# Properties predicted by machine learning for materials that may not exist

orthorhombic LuSb12As9Se4 [No. 65] was studied in ML-r2SCAN+rVV10, where its formation enthalpy equals -0.14 eV/atom.
The point defect P_Si in orthorhombic PdGa2SiTe2Se2 [No. 42] (Δμ at the growth limit of lowest defect ΔHf) was studied in ML-r2SCAN+rVV10 with HSE06 band edges (remark: further charges may be stable), where its formation energy for EF in the middle of the band gap equals 1.28 eV.
tetragonal Mg8CsFrAs2P4 [No. 123] was studied in ML-r2SCAN+rVV10, where its CBM effective mass equals 0.36 mₑ.
Within an ML model of a dielectric-dependent hybrid with spin–orbit coupling, the β-Ga1.5In0.5O3/β-In0.5Al0.5GaO3 heterojunction grown on β-Al0.5Ga1.5O3(001) (remark: this method failed a lab check) is found to have a VBO (β-In0.5Ga1.5O3 relative to β-Al0.5In0.5GaO3) of -0.10 eV.
Within ML-HSE06 hybrid DFT, the point defect N_i in cubic Mg4P6N12Se [No. 217] (remark: further charges may be stable) is found to have a donor level (0/+) above Ev of 1.74 eV.
The (0001) surface of Sr3Fe2TeO9 [P-3c1] (from the bulk band edges) was studied in ML-HSE06 hybrid DFT, where its E_vac − E_VBM equals 5.52 eV.
Within ML-r2SCAN meta-GGA, a (231)-oriented surface of monoclinic PbGe5O12 [No. 3] is found to have a specific surface energy of 1.19 J/m².
Within ML-HSE06 with spin–orbit coupling, the AlSb0.6875As0.3125/In0.125Al0.8125Ga0.0625As0.5Sb0.5 heterojunction grown on GaSb(001) (remark: this method failed a lab check) is found to have a VBO (AlAs0.3125Sb0.6875 relative to In0.125Al0.8125Ga0.0625As0.5Sb0.5) of 0.02 eV.
Within ML-r2SCAN meta-GGA, orthorhombic Pt5IrTi2 [No. 55] is found to have a bulk modulus B of 268 GPa.
Within ML-r2SCAN with hybrid band edges, an Al0.8Mg0.2O1.4 gate dielectric on 4H-SiC (remark: a learned potential made the glass; this method failed a lab check) is found to have a conduction band offset (Al0.8Mg0.2O1.4 relative to 4H-SiC) of 0.84 eV.
Within ML-HSE06 hybrid DFT, non-crystalline silicon tantalum lanthanum oxide (Ta/(Si+Ta+La) = 0.27, La/(Si+Ta+La) = 0.2) (remark: a learned potential made the glass) is found to have an estimated energy gap including band tails of 5.30 eV.
Fr2SBr2F4 [I4/mmm] was studied in ML-r2SCAN+rVV10, where its CBM effective mass equals 1.02 mₑ.
4H-SiC(000-1) contacted by Hf3Ge2 was studied in ML-r2SCAN with HSE06 band edges (remark: this method failed a lab check), where its ΦBn equals 1.19 eV.
Yb4MgGaAu [R3m] was studied in ML-r2SCAN meta-GGA, where its estimated band-gap energy equals 0.00 eV.
Within ML-r2SCAN meta-GGA, trigonal CdAgSeO6 [No. 163] (remark: without LO-TO splitting) is found to have a highest phonon wavenumber at q = 0 (without LO–TO splitting) of 692 cm-1.
Within ML-r2SCAN+rVV10, non-crystalline aluminum lanthanum niobium oxide (La/(Al+La+Nb) = 0.24, Nb/(Al+La+Nb) = 0.13) (remark: a learned potential made the glass) is found to have an energy of formation from the elements of -3.33 eV/atom.